1. NbCuBi2O6 in P2_1/c: ML-hybrid DFT (HSE06) estimated bandgap 2.49 eV
2. K2BaSrZnAs2S in P-1: ML-GW (G0W0@r2SCAN) estimated bandgap 1.94 eV
3. CrHgIO6 in P312: ML-hybrid DFT (HSE06) estimated bandgap 1.74 eV
4. AuAlO2 in P63/mmc: ML-DD-r2SCANH with spin-orbit coupling estimated bandgap 1.83 eV
5. K6TeBr4 in Cmcm: ML-hybrid DFT (HSE06) estimated bandgap 2.49 eV
6. ZnCoTaMg in F-43m: ML-hybrid DFT (HSE06) estimated bandgap 0.52 eV
7. Pd14Cu11Fe3Al2 in P-4m2: ML-hybrid DFT (HSE06) estimated bandgap 0.00 eV
8. La6Mn2Si3PdO18 in P1: ML-hybrid DFT (HSE06) estimated bandgap 2.44 eV
9. CaMgSiO4 in Pnma: ML-GW (G0W0@r2SCAN) estimated bandgap 7.91 eV
10. Sr2LiSbO in P4/mmm: ML-G0W0 with spin-orbit coupling estimated bandgap 1.20 eV
11. Rb4SnTe2Se2 in Cc: ML-PBE0 estimated bandgap 2.99 eV
12. AcRbS2 in R-3m: ML-hybrid DFT (HSE06) estimated bandgap 3.71 eV
13. InGdTe2 in R-3m: ML-HSEsol estimated bandgap 0.40 eV
14. C12H15NO6 in P2_1: ML-hybrid DFT (HSE06) estimated bandgap 4.62 eV
15. ZrSc2S5 in C2/m: ML-hybrid DFT (HSE06) estimated bandgap 1.86 eV
16. AgHg2AuS4 in Cm: ML-HSE06+D3 estimated bandgap 0.31 eV